Al3VCr3O11 in C2/c, monoclinic was studied in ML-r2SCAN+U and HSE06, where its εs equals 10.
HfSn3O8 in I-42m was studied in ML-PBE0, where its εs equals 24.
Within ML-r2SCAN and r2SCAN+rVV10, anticotunnite Cs2Se is found to have an εs of 9.
Within ML-r2SCANh, CaHf2O5 in Amm2, orthorhombic is found to have an εs of 15.
SbSiS3 in R-3, rhombohedral was studied in ML-r2SCAN and r2SCAN+rVV10, where its εs equals 28.
Within ML-r2SCAN and HSE06, HgTi(AsO4)2 in C2/m, monoclinic is found to have an εs of 15.
Within ML-r2SCAN, Li2Ga2TeS3 in C2 is found to have an εs of 8.
Within ML-r2SCAN, CdCr2S4 in Fd-3m, cubic is found to have an εs of 11.